* NiMn5Ge2 (space group Pbam): ML-r2SCAN meta-GGA √⟨v_F²⟩ 2.46 ×10⁵ m/s
* ZrMo₁₀ (space group C2/m, #12): ML-r2SCAN meta-GGA imaginary dielectric function ε_2(633 nm) 31.2
* DyPdAuSi₂ (space group I4̄m2, #119): ML-r2SCAN meta-GGA cohesive energy E_c 5.06 eV per atom
* Ge₂GaSbSe₆ (space group P2₁2₁2₁, #19): ML-r²SCAN+rVV10 shifted to the HSE06 gap ideal solar cell efficiency η (thickness L = 0.5 μm, direct absorption) 18.1 %
* MgIn₂S₂Se₂ (space group C2, #5): ML-r²SCAN+rVV10 isochoric specific heat capacity (298 K) 0.339 J/g·K
* YGe3 (space group Fm-3m): ML-r2SCAN meta-GGA cohesive energy per atom with spin-orbit coupling (SOC) 4.15 eV per atom
* HfZr2B17H17S8 (space group P-1): ML-r²SCAN+rVV10 magnetic moment per atom 0.001 Bohr magnetons per atom
* Y₆NBi₂ (space group Fm3̄m, #225): ML-r²SCAN+rVV10 cohesive energy per atom with spin-orbit coupling (SOC) 4.68 eV per atom